Wherever a method is named below, the value is a machine-learned estimate of what it would give, not a calculation or measurement. Some random noise has been added.

The interfacial segregation energy (energy at the preferred interface site, taking the semiconductor interior as zero) obtained with surrogate r2SCAN for a single Pd interstitial at the interface between Nb2Se and Si(001) (remark: an idealized interface) is about -0.9 eV.
The surrogate HSE06 data give the binding energy of the added interstitial for the complex formed when the S interstitial joins a dopant-vacancy complex of composition Sb3V in Si (Fd-3m) (remark: all defects neutral) as about 2.3 eV.
Note that the surrogate HSE06 neutral-pair binding energy (positive when the pair is more stable than its separate neutral parts) for a complex of the V_As defect and the Co-on-Ga substitution at nearest-neighbour separation in In0.5Ga0.5As, with In and Ga in alternate (001) planes (the real alloy is mostly random) is -0.06 eV.
The surrogate HSE06 prediction for the defect-pair binding energy of the Al_i defect and an extra Mn atom between lattice sites in adjacent positions in the La2O3 (P-3m1) lattice (remark: all defects neutral) is 1.1 eV.
What does surrogate r2SCAN give for the segregation energy of a single Mo interstitial at the interface between NbNi3 and Si(001) (remark: an idealized interface)? -2.4 eV.
Property: neutral complex binding energy; system: a pair of adjacent defects in GaN comprising one vanadium atom in an interstitial position and Sr at a site normally held by Ga; surrogate HSE06 value: about 3.3 eV.
As for a defect pair in monolayer WSe2 with Sn occupying one W site next to one N atom adsorbed on the sheet, the binding energy (cost of moving the two defects far apart, all species neutral) with surrogate HSE06 comes out at 0.90 eV.
Here the pair binding energy (neutral charge states, negative if unbound) for the nearest-neighbour pair of N occupying one Te site and an extra Sc atom between lattice sites in ZnTe (F-43m) is given by surrogate HSE06 as about 2.7 eV.
